Machine-learning estimates, not calculations

Calculations on the Pt (100)/Ba₂ZnN₂ (001) interface with surrogate r2SCAN+rVV10 (remark: this method failed a lab check: work of separation) yield a work of separation W_sep of 1.72 J/m².
Calculations on the FeNi (101)/Sr (0001) interface with surrogate r2SCAN+rVV10 yield a work of separation W_sep of 2.1 J/m².